BaO7Ra2WZn [Aea2]; ML-DFT (r2SCAN); hole effective mass m_h*: 1.86 m_e
BiPSr2Zn [P2_1/m], C atom occupying a Bi lattice site (C_{Bi}), in the growth that favours it most; ML-r2SCAN+rVV10 with HSE06 band edges (remark: further charges may be stable); E_form (E_F at midgap): 3.38 eV
interface between titanium disilicide and gallium nitride (10-10); ML-r2SCAN with HSE06 band edges (remark: this method failed a lab check); Schottky barrier height for electrons: 0.59 eV
Ni2In3Pd [P-4m2]; ML-DFT (r2SCAN); intrinsic resistivity at 300 K: 7.0 μΩ-cm
GeO2Ti2 [Cm]; ML-r2SCAN+rVV10; predicted band gap E_g: 0.00 eV
AgLaO7Ta2 [I-4m2]; ML-DFT (r2SCAN); electronic part of the relative permittivity (ε_el): 4.58
lithium molybdate (Li2MoO4) [C2/m], (100) facet; ML-r2SCAN+rVV10; ionization potential: 7.20 eV
barium zinc tungstate (Ba2ZnWO6) [P2_1/c]; ML-DFT (r2SCAN); hole effective mass m_h*: 1.96 m_e
(001) CsPt4Si4 surface [Cm]; ML-DFT (r2SCAN); work function: 2.51 eV
C5H11N2O5P [P-1]; ML-r2SCAN+rVV10; predicted band gap E_g: 3.76 eV
(110) Hf8Te5 surface [P-4m2]; ML-DFT (r2SCAN); DFT-r2SCAN adsorption energy of atomic fluorine: -2.35 eV
CdSe0.9375Te0.0625/InAs on InAs(001); ML-HSE06 with spin–orbit coupling (remark: this method failed a lab check); barrier height for electrons going from CdSe0.9375Te0.0625 to InAs: -0.31 eV
single-layer tungsten diselenide covered by a-Sm2Zr2O7; ML-r2SCAN with hybrid band edges (remark: a learned potential made the glass; this method failed a lab check; 4f levels left out); barrier height for electrons going from WSe2 to Sm2Zr2O7: 2.18 eV
As13Te24Se63 glass; ML-r2SCAN+D3 (remark: a learned potential made the glass); energy of formation: 0.05 eV/atom
interface between V3Rh and InAlP2(001); ML-DFT (r2SCAN); interfacial energy: 0.36 J m-2
Ru(0001) on BeO(11−20) (wurtzite structure); ML-r2SCAN+rVV10 (remark: this method failed a lab check); work of separation: 0.95 J m-2
(11-20) ordered ZnTe0.5Se0.5 surface [R3m]; ML-r2SCAN+rVV10; ionization potential: 5.55 eV
cobalt(0001) in contact with silica(100) (rutile structure); ML-r2SCAN+rVV10 (remark: this method failed a lab check); work of separation: 0.48 J m-2
amorphous SiO2/HfO2 stack with an oxide layer whose cations are 75% rubidium and 25% scandium; ML-DFT (r2SCAN) (remark: a learned potential made the glass; this method failed a lab check; the HfO2 is largely crystalline); ΔV_th: -1.669 V
Sc9Se2 [Cmc2_1], neutral Se monovacancy (V_{Se}), Se-rich; ML-DFT (r2SCAN); formation energy: 4.42 eV
indium arsenide/Cd0.875Mg0.125S0.1875Te0.8125 heterostructure, coherently strained to (001)-oriented InP0.25Sb0.75; ML-HSE06 with spin–orbit coupling (remark: this method failed a lab check); barrier height for holes going from InAs to Cd0.875Mg0.125S0.1875Te0.8125: 0.42 eV
(0001) Ba12CaIn6Sr4 surface [P-3m1]; ML-DFT (r2SCAN); work function: 2.31 eV
(010) MgO3Zn2 surface [Cc]; ML-DFT (r2SCAN); ionization potential: 5.83 eV
ZrNi3(10-10) on a boron arsenide (100) substrate; ML-r2SCAN+rVV10 (remark: this method failed a lab check); work of separation: 3.31 J m-2